# Approximate values from a learned model (not calculations)

[ML-r2SCAN+rVV10 with HSE06 band edges] Ru(0001)/1L PdSe2 junction (remark: this method failed a lab check): n-SBH = 1.07 eV
[ML-r2SCAN] MgAg6In (P4/mmm): heat of formation = -0.08 eV per atom